Estimates from a network trained on simulations for real and hypothetical materials (not first-principles results)

Compound	Symmetry	System	Method	Ionization energy [eV]
monoclinic RbZn2InS4 (rubidium zinc indium sulfide)	Pc	(010) slab	ML-r2SCAN	5.5
triclinic AlCoO3 (aluminum cobalt oxide)	P-1	(111) slab	ML-r2SCAN	6.1
monoclinic LuZnO4 (lutetium zinc oxide)	P2/c	(11-1) slab	ML-r2SCAN	5.8
MgCoHfO(PO4)2	Pnma	(001) surface	ML-r2SCAN+U	6.7
rhombohedral ordered Al0.6Ga0.4As	R3m	(11-20) slab	ML-r2SCAN+rVV10	5.4
Cr2TiO5	Cmcm	(010) surface	ML-r2SCAN+U	6.0
trigonal SrInSnH (strontium indium tin hydride)	P3m1	(11-20) slab	ML-r2SCAN+rVV10	4.1
orthorhombic Li2SHI	Pnma	(201) slab	ML-r2SCAN+rVV10	6.2
Hf2PoO6	P-1	(110) surface	ML-r2SCAN	6.3
monoclinic SrW2O7 (strontium tungsten oxide)	P21/c	(111) slab	ML-r2SCAN	7.6
InTeBr	P21/c	(100) surface	ML-r2SCAN+rVV10	6.6
SrPtW3O12	R-3	(0001) surface	ML-r2SCAN	6.2
Y2O3	P63/mmc	(10-14) surface	ML-r2SCAN	5.2
tetragonal MgCdMo2O8	I-4m2	(100) slab	ML-r2SCAN	8.1
Sr2MgBi2	Cmc21	(130) surface	ML-r2SCAN+rVV10	3.5
tetragonal CuAlBr4 (copper aluminum bromide)	P-42c	(110) slab	ML-r2SCAN	5.9
monoclinic Zn2Si2SbP3	C2	(001) slab	ML-r2SCAN	4.9
tetragonal SrLu2ZnO5 (strontium lutetium zinc oxide)	I4/mcm	(112) slab	ML-r2SCAN	5.2
orthorhombic AgF2 (silver fluoride)	I212121	(001) slab	ML-r2SCAN	7.9
orthorhombic ZnHfN2 (zinc hafnium nitride)	Pmc21	(210) slab	ML-r2SCAN+rVV10	4.7
trigonal CoBa4O4S	P3m1	(0001) slab	ML-r2SCAN	2.9
Zn5Se4S	R3m	(11-20) surface	ML-r2SCAN	6.1
orthorhombic AgFe2F7 (silver iron fluoride)	Imma	(010) slab	ML-r2SCAN	6.9
monoclinic SnAs (tin arsenide)	C2/m	(010) slab	ML-r2SCAN	5.0
rhombohedral AuInS2 (gold indium sulfide)	R-3m	(01-12) slab	ML-r2SCAN	6.1
tetragonal Be2Si5N8	P-42m	(102) slab	ML-r2SCAN	5.9
K8Al2O7	Pa-3	(110) surface	ML-r2SCAN+rVV10	2.3
monoclinic Y2TiO5 (yttrium titanium oxide)	C2/c	(010) slab	ML-r2SCAN	6.3
rhombohedral Ca6N2Se3	R-3c	(11-20) slab	ML-r2SCAN+rVV10	3.8
orthorhombic Sr2PdO3 (strontium palladium oxide)	Immm	(013) slab	ML-r2SCAN	3.1
ZnGa2TiO6	P222	(120) surface	ML-r2SCAN	6.9
orthorhombic W2MnAl2LiN6	C2221	(100) slab	ML-r2SCAN	3.7